Estimated by a model fitted to DFT

Crystal & Functional & Remark & W$_{sep}$ [J/m^2] \\
\hline
Immm V3B4(001) on Pm-3m UO3(100) & estimated r2SCAN+rVV10 & this method failed a lab check: work of separation & 3.39 \\
KAuO$_{2}$(001) (Pmmm) grown on ZnSnSb$_{2}$(101) (I$\bar{4}$2d) & estimated r2SCAN+rVV10 & - & 0.48 \\
Nb$_{2}$C(100) (Pnma) grown on Al$_{2}$O$_{3}$(01$\bar{1}$2) (R$\bar{3}$c) & estimated r2SCAN+rVV10 & this method failed a lab check: work of separation & 1.69 \\
Pm-3m LaPd3(111) on Pnma BaI2(001) & estimated r2SCAN+rVV10 & this method failed a lab check: work of separation & 0.81 \\